Output of a DFT surrogate.

Compound  Theory  Remark  Static relative permittivity εr
amorphous Zr62Ti20La10Hf8 oxide  ML-DFT (r2SCAN)  a learned potential made the glass  24.4
amorphous silicon aluminum oxynitride (Al/(Si+Al) = 0.43, N/(N+O) = 0.19)  ML-DFT (r2SCAN)  a learned potential made the glass  6.52
a-Si0.62Zr0.38O2  ML-DFT (r2SCAN)  a learned potential made the glass  8.1
a-Ta0.33Hf0.3Al0.19Zr0.18O2.07  ML-DFT (r2SCAN)  a learned potential made the glass  17.5
amorphous Ni55Ge29Ba16 oxide  ML-DFT (r2SCAN)  a learned potential made the glass  11.0
a-H0.56Si0.2Co0.17O0.07 (2.318 g/cm3)  ML-DFT (r2SCAN)  a learned potential made the glass  11.3
amorphous As52Si23Ga13In12 oxide  ML-DFT (r2SCAN)  a learned potential made the glass  7.47
amorphous Hf56Si23Ta21 oxide  ML-DFT (r2SCAN)  a learned potential made the glass  13.8
a-B0.36Si0.33Ge0.31O1.82  ML-DFT (r2SCAN)  a learned potential made the glass  4.23
a-Zn0.48Hf0.36Si0.16O1.52  ML-DFT (r2SCAN)  a learned potential made the glass  13.7
a-Se0.67Sn0.23Ag0.1  ML-DFT (r2SCAN)  a learned potential made the glass  17.3
amorphous Au oxynitride with 46% N  ML-DFT (r2SCAN)  a learned potential made the glass  16.5
amorphous Si36Ba35Cr17Mg12 oxide  ML-DFT (r2SCAN)  a learned potential made the glass  10.4
amorphous 84.4SiO₂–10.4K₂O–2.9Na₂O–2.3B₂O₃ (mol%)  ML-DFT (r2SCAN)  a learned potential made the glass  5.06
a-Sn0.63In0.25Hf0.08Ga0.04O1.86  ML-DFT (r2SCAN)  a learned potential made the glass  15.3
amorphous Sb24In29Se47  ML-DFT (r2SCAN)  a learned potential made the glass  30.3
a-Se0.63Hf0.24As0.13  ML-DFT (r2SCAN)  a learned potential made the glass  15.8
a-Se0.49S0.45Ga0.06  ML-DFT (r2SCAN)  a learned potential made the glass  7.03
a-Te0.7Si0.23Ge0.07O2  ML-DFT (r2SCAN)  a learned potential made the glass  15.2
a-Te0.4Si0.32Se0.17Mg0.11  ML-DFT (r2SCAN)  a learned potential made the glass  9.8
amorphous Si61B24Li15 oxide  ML-DFT (r2SCAN)  a learned potential made the glass  4.38
a-Si0.83C0.11Mo0.06 (2.336 g/cm3)  ML-DFT (r2SCAN)  a learned potential made the glass  18.4
amorphous Ag14Se86  ML-DFT (r2SCAN)  a learned potential made the glass  15.8
a-As0.46Te0.19Se0.18Ge0.17  ML-DFT (r2SCAN)  a learned potential made the glass  16.0
a-Sn0.74In0.14Ge0.12O1.93  ML-DFT (r2SCAN)  a learned potential made the glass  14.3
a-Ge0.59Sn0.3Hf0.11  ML-DFT (r2SCAN)  a learned potential made the glass  25.0
amorphous Sb51S38Se11  ML-DFT (r2SCAN)  a learned potential made the glass  25.4
amorphous aluminum boron oxynitride (B/(Al+B) = 0.42, N/(N+O) = 0.16)  ML-DFT (r2SCAN)  a learned potential made the glass  6.89
amorphous Si74Ca17B9 oxynitride with 8% N  ML-DFT (r2SCAN)  a learned potential made the glass  5.69
a-Ba0.62Sr0.38O  ML-DFT (r2SCAN)  a learned potential made the glass  16.6
a-Ge0.44Se0.4Sb0.16  ML-DFT (r2SCAN)  a learned potential made the glass  23.6
a-Ga0.29W0.28Zn0.27Ge0.16O1.86  ML-DFT (r2SCAN)  a learned potential made the glass  10.0